Surrogate-model predictions

Formula  Functional  Remark  Work per unit area to separate the interface into two free surfaces [J/m^2]
monoclinic CuAl(11-2) deposited on antifluorite Mg2Si(110)  ML-estimated r2SCAN+rVV10  this method failed a lab check: work of separation  2.03
P-3m1 Pr2O2S(01-11) on P63mc ZnO(11-20)  ML-estimated r2SCAN+rVV10  -  1.26